Predictions of a model fitted to DFT

Task: estimate the ML-r2SCAN+rVV10 result for P6/mmm YSi2 (11-20) on top of F-43m AlSb (100) (remark: this method failed a lab check).
Answer: work of separation (WoS) 1.09 J/m2